A fitted model's guesses for possibly hypothetical materials (not simulated directly)

Calculations on non-crystalline zinc indium silicon tin oxide (Zn$_{0.47}$In$_{0.31}$Si$_{0.18}$Sn$_{0.04}$O$_{1.375}$) with ML-r2SCAN (remark: a learned potential made the glass) yield a static dielectric constant of 12.3.
With ML-r2SCAN, we obtain for non-crystalline silicon calcium germanium oxide (Si$_{0.57}$Ca$_{0.24}$Ge$_{0.19}$O$_{1.76}$) (remark: a learned potential made the glass) a static dielectric constant of 6.57.
With ML-r2SCAN, we obtain for non-crystalline calcium zirconium tantalum oxide (Ca$_{0.59}$Zr$_{0.31}$Ta$_{0.1}$O$_{1.46}$) (remark: a learned potential made the glass) a static dielectric constant of 17.0.
With ML-r2SCAN, we obtain for amorphous Al75V15Si10 oxide (remark: a learned potential made the glass) a static dielectric constant of 9.3.
Calculations on amorphous Sn65In19Ni16 oxide with ML-r2SCAN (remark: a learned potential made the glass) yield a static dielectric constant of 14.9.
Calculations on non-crystalline hafnium gallium indium oxide (Hf$_{0.72}$Ga$_{0.18}$In$_{0.1}$O$_{1.86}$) with ML-r2SCAN (remark: a learned potential made the glass) yield a static dielectric constant of 17.5.
With ML-r2SCAN, we obtain for amorphous Nb85Bi15 oxide (remark: a learned potential made the glass) a static dielectric constant of 25.6.
With ML-r2SCAN, we obtain for non-crystalline Ca-Se-In-Sb (26 at.% Se, 24 at.% In and 4 at.% Sb, balance Ca) (remark: a learned potential made the glass) a static dielectric constant of 17.7.
With ML-r2SCAN, we obtain for non-crystalline Te-Sb-Ga-Al (30 at.% Sb, 9 at.% Ga and 5 at.% Al, balance Te) (remark: a learned potential made the glass) a static dielectric constant of 32.9.
With ML-r2SCAN, we obtain for non-crystalline bismuth zirconium oxide (Bi$_{0.52}$Zr$_{0.48}$O$_{1.74}$) (remark: a learned potential made the glass) a static dielectric constant of 25.4.
With ML-r2SCAN, we obtain for amorphous La74W26 oxide (remark: a learned potential made the glass) a static dielectric constant of 21.3.
With ML-r2SCAN, we obtain for non-crystalline B$_{22.8}$Si$_{18.7}$O$_{32.2}$N$_{26.3}$ (remark: a learned potential made the glass) a static dielectric constant of 4.75.
With ML-r2SCAN, we obtain for non-crystalline Hf$_{32.9}$Al$_{2.5}$O$_{54.9}$N$_{9.7}$ (remark: a learned potential made the glass) a static dielectric constant of 20.4.
Calculations on amorphous Ge48Co34Zr10Si8 oxide with ML-r2SCAN (remark: a learned potential made the glass) yield a static dielectric constant of 9.1.
With ML-r2SCAN, we obtain for non-crystalline hafnium aluminum yttrium oxide (Hf$_{0.42}$Al$_{0.34}$Y$_{0.24}$O$_{1.71}$) (remark: a learned potential made the glass) a static dielectric constant of 15.9.
Calculations on amorphous Ni83Sr17 oxide with ML-r2SCAN (remark: a learned potential made the glass) yield a static dielectric constant of 12.5.